Q: What does ML-r2SCAN give for Tb2ScIn2 (space group Immm, no. 71)?
A: The interband contribution to ε_2 at 1.5 eV is 20.8.